Values estimated by a neural network for real and hypothetical materials (not calculations).

ML-r2SCAN+U run on AgGaO2 in P63/mmc, (10-10) surface finished: IP = 5.7 eV
ML-r2SCAN+rVV10 run on CdSiSb2 in I-42d, (110) surface finished: IP = 4.9 eV
ML-r2SCAN meta-GGA run on Cd2SiO4 (100) in Pnma finished: IP = 6.0 eV
ML-r2SCAN meta-GGA run on CaGa2Si2O8 (100) in I41/acd finished: IP = 7.0 eV
ML-r2SCAN+rVV10 run on CuHgSI (010) in Cc finished: IP = 5.3 eV
ML-r2SCAN+rVV10 run on LiPTe2 in P2/m, (001) surface finished: IP = 4.7 eV
ML-r2SCAN meta-GGA run on TlCuPuS3 in Cmcm, (131) surface finished: IP = 4.9 eV
ML-r2SCAN meta-GGA run on ZnBeO2 (112) in P-4m2 finished: IP = 6.5 eV
ML-r2SCAN+rVV10 run on spinel MnSc2Se4 (100) finished: IP = 5.7 eV
ML-r2SCAN+rVV10 run on Na3SbO3 in P213, (110) surface finished: IP = 4.4 eV
ML-r2SCAN meta-GGA run on KLiMoO4 (110) in F-43m finished: IP = 7.2 eV
ML-r2SCAN meta-GGA run on Y3NbON4 (101) in I4/mcm finished: IP = 4.5 eV
ML-r2SCAN meta-GGA run on Cr11Si24S (101) in F222 finished: IP = 4.7 eV
ML-r2SCAN meta-GGA run on Sr4P2O (001) in I4/mmm finished: IP = 3.0 eV
ML-r2SCAN meta-GGA run on Ca5Nb4O15 (0001) in P-3c1 finished: IP = 5.9 eV
ML-r2SCAN meta-GGA run on SrFeIO6 (11-20) in P312 finished: IP = 6.1 eV
ML-r2SCAN meta-GGA run on Na3Np5O15(O2) in P-1, (001) surface finished: IP = 5.7 eV
ML-r2SCAN+rVV10 run on PrNbO4 (100) in Pmm2 (remark: 4f levels left out) finished: IP = 6.4 eV
ML-GGA-PBEsol run on Ca3Si2As4 (11-22) in P-31m finished: IP = 4.2 eV
ML-r2SCAN meta-GGA run on RbNb3S2O14 (0001) in R-3m finished: IP = 6.0 eV
ML-r2SCAN+rVV10 run on Ba3YSbTeS3 (10-10) in P-3 finished: IP = 3.1 eV
ML-r2SCAN+U+rVV10 run on Y2Mn2O5 in Pnma, (010) surface finished: IP = 4.2 eV
ML-r2SCAN+U+rVV10 run on MnPt3O6 (10-10) in P3c1 finished: IP = 5.7 eV
ML-r2SCAN meta-GGA run on ZnAl4O7 (100) in C2/c finished: IP = 7.3 eV